Machine-learning estimates, not calculations

* α-Al2O3 [R-3c], niobium replacing an aluminum atom next to zinc in place of one aluminum atom: ML-predicted HSE06 (remark: shallow levels aren't counted) 0/-1 ionization level above the VBM 5.58 eV
* β-Ga2O3, Cd in place of one Ga atom next to Si on the O site: surrogate HSE06 neutral-state association energy 2.17 eV